Properties predicted by machine learning for real and hypothetical materials (not first-principles results)

At the ML-r2SCAN+rVV10 level, Sn₂BeSe₄ in C2, no. 5 shows a me* of 0.45 m_0.
At the ML-r²SCAN level, TiTh₄Ce₆S₁₆O₆ in Pm-3m, no. 221 shows a me* of 18.4 m_0.
At the ML-r2SCAN+rVV10 level, BiSn₂Rb₂Sb in P3m1, no. 156 shows a me* of 0.189 m_0.
According to ML-r2SCAN+rVV10, RhMgRbCl₆ in P312, no. 149 has a me* of 10.0 m_0.
At the ML-r2SCAN+U level, MnRbHP₃O₁₀ in C2/c, no. 15 shows a me* of 1.85 m_0.
According to ML-r²SCAN, BeP2O6 in I-42d has a me* of 0.56 m_0.
At the ML-r²SCAN level, PtSrO₃ in Cmcm, no. 63 shows a me* of 1.50 m_0.
According to ML-HSE06 with spin-orbit coupling where it matters, over all directions, Pb₃Zn₂O₈ in R-3m, no. 166 has a me* of 0.216 m_0.
According to ML-r2SCAN+rVV10, In4TeAs2Au2S9 in C2 has a me* of 0.46 m_0.
According to ML-r2SCAN+rVV10, without spin-orbit coupling, over all directions, La3CuPtSe7 in P63 has a me* of 0.94 m_0.
At the ML-r²SCAN level, Ba2PPb3NO7 in Pm shows a me* of 0.67 m_0.
According to ML-r²SCAN, In₃Be₅MnY₉S₂₄ in C2/m, no. 12 has a me* of 1.29 m_0.
At the ML-r2SCAN+rVV10 level, InSc₃Se₂S₃ in P-1, no. 2 shows a me* of 0.92 m_0.
At the ML-r²SCAN level, Cd2Ru2O7 in Fd-3m shows a me* of 1.14 m_0.
According to ML-r²SCAN, AgYF₄ in Cm, no. 8 has a me* of 0.66 m_0.
At the ML-r2SCAN+rVV10 level, Si₁₃H₁₄O₅ in Pm, no. 6 shows a me* of 1.38 m_0.
At the ML-r2SCAN+U level, CoCrCaSr₂NaF₁₂ in P-1, no. 2 shows a me* of 29 m_0.
According to ML-r²SCAN, ordered Sr₁.₅Ca₀.₅Sn₀.₇₅Ge₀.₂₅ in P-1, no. 2 has a me* of 0.28 m_0.
At the ML-r2SCAN+rVV10 level, C₁₂H₈MnN₂Se₃Sn in P-1, no. 2 shows a me* of 4.0 m_0.
According to ML-r2SCAN+rVV10, Rb2ReAu2Cl12 in Fmm2 has a me* of 3.8 m_0.
At the ML-r²SCAN level, Cu₂KS₃ in P2₁/c, no. 14 shows a me* of 1.67 m_0.
According to ML-r2SCAN+rVV10, HgMoTe2 in P-6m2 has a me* of 0.51 m_0.
At the ML-r2SCAN, without spin-orbit coupling, over all directions level, AlCuLiBS₄ in Pc, no. 7 shows a me* of 0.76 m_0.
According to ML-r2SCAN+rVV10, MgRb₂Br₄ in I4/mmm, no. 139 has a me* of 0.37 m_0.